Within ML-r²SCAN+rVV10, the point defect v_{S}⁰ in Na2 S2 Sr1 (P-3m1) (S-rich) is found to have a ΔE_f of 5.17 eV. The point defect Va_{O}⁰ in Wadsley–Roth Nb9VO25 (O-rich) was studied in ML-DFT (r2SCAN), where its ΔE_f equals 3.83 eV. Within ML-DFT (r2SCAN), a neutral Mg vacancy in Mg2RuGe2 (C2/m) (Mg-rich) is found to have a ΔE_f of 1.53 eV. Within ML-DFT (r2SCAN), the point defect v_{Au}⁰ in Au2 Fe1 Pt18 Ti3 (I-4m2) (Au-rich) is found to have a ΔE_f of 0.69 eV. The point defect v_{Sn}⁰ in S1 Sc2 Sn1 (Cmcm) (Sn-rich) was studied in ML-DFT (r2SCAN), where its ΔE_f equals 1.75 eV. A neutral Y vacancy in Rb5Y3TiTe11 (I-4) (Y-rich) was studied in ML-r²SCAN+rVV10, where its ΔE_f equals 6.13 eV. Within ML-DFT (r2SCAN), the point defect v_{S}⁰ in Cd3 Rh1 S6 (R-3) (S-rich) is found to have a ΔE_f of 0.52 eV. Within ML-r²SCAN+rVV10, the point defect v_{Sb}⁰ in ordered In0.125Al0.875Sb (F-43m) (Sb-rich) is found to have a ΔE_f of 3.57 eV.